Machine-learning estimates, not calculations

Crystal & Method & Work of separation [J/m²] \\
\hline
rhombohedral LaCuO$_3$(01-12)/fcc Rh(100) interface & estimated r²SCAN+rVV10 & 3.77 \\